CsNiCd2 (Cmcm), neutral Cd vacancy, Cd-rich by ML-DFT-r2SCAN => formation energy 0.9 eV
SrPtGa₂ (Cmcm, #63), neutral Ga vacancy (V_Ga), at the Ga-rich extreme by ML-DFT-r2SCAN => formation energy 1.5 eV
MnFeAl₄ (P4/mmm, #123), neutral Fe vacancy (V_Fe), at the Fe-rich extreme by ML-DFT-r2SCAN => formation energy 1.5 eV
Zn₅Ni₂₄FeO₃₀ (C2/m, #12), neutral Ni vacancy (V_Ni), at the Ni-rich extreme by ML-r2SCAN+U => formation energy 0.8 eV
InAsS (Pnna, #52), neutral As vacancy (V_As), at the As-rich extreme by ML-r2SCAN+rVV10 => formation energy 1.9 eV
ordered Mg₀.₅Zn₀.₅Al₂O₄ (R3m, #160), neutral Zn vacancy (V_Zn), at the Zn-rich extreme by ML-DFT-r2SCAN => formation energy 6.9 eV
CuB₂F₈ (P2₁/c, #14), neutral F vacancy (V_F), at the F-rich extreme by ML-DFT-r2SCAN => formation energy 3.8 eV
BaAg₂GeS₄ (I4̄2m, #121), neutral S vacancy (V_S), at the S-rich extreme by ML-DFT-r2SCAN => formation energy 1.9 eV